# Surrogate-model predictions (not calculations)

Ag6SnWSe8 (space group F-43m), point defect I_Se, under the most favorable growth conditions for the defect | ML-r2SCAN with HSE06 band edges (remark: further charges may be stable) | formation energy with Fermi level in mid gap 1.10 eV
Sn3HfTi2S9 (space group P1), S vacancy, in the growth that favours it most | ML-r2SCAN with HSE06 band edges (remark: further charges may be stable) | formation energy with Fermi level in mid gap 0.91 eV